amorphous Si57Y43 oxide | an ML model of a learned potential | density: 3.59 g/cm³
a-Ge–S (34 at.% Ge and 66 at.% S) | an ML model of a learned potential | density: 2.51 g/cm³
amorphous silicon magnesium oxynitride (Si0.59Mg0.41O1.156N0.289) | an ML model of a learned potential | density: 2.68 g/cm³
amorphous silicon scandium oxynitride (Si0.93Sc0.07O1.631N0.222) | an ML model of a learned potential | density: 2.40 g/cm³
a-Ge–Si–Sb–Te–S (48 at.% Ge, 15 at.% Si, 7 at.% Sb, 6 at.% Te and 24 at.% S) | an ML model of a learned potential | density: 4.02 g/cm³
a-Sc0.52Si0.28Ti0.2Ox | an ML model of a learned potential | density: 3.43 g/cm³
amorphous Ge25S75 | an ML model of a learned potential | density: 2.27 g/cm³
a-Ga–As–Se (21 at.% Ga, 28 at.% As and 51 at.% Se) | an ML model of a learned potential | density: 4.52 g/cm³
amorphous Si77Au15La8 oxynitride with 22% N | an ML model of a learned potential | density: 3.32 g/cm³
amorphous As39Ge6Se37Sb18 | an ML model of a learned potential | density: 4.75 g/cm³
a-Ti0.51Si0.47Sc0.02Ox | an ML model of a learned potential | density: 3.03 g/cm³
a-Al0.47Sc0.31Ge0.22Ox | an ML model of a learned potential | density: 3.44 g/cm³